Estimated by a model fitted to DFT

* LaH2 (110) grown on ZnAl2O4 (110): ML-r²SCAN+rVV10 (remark: this method failed a lab check: work of separation) work of separation 1.52 J/m²